{"formula": "(0001)-oriented Hf2Y2Zr surface", "sg": "R-3m", "xc": "ML-RPBE", "S adsorption energy (RPBE) [eV]": -3.43}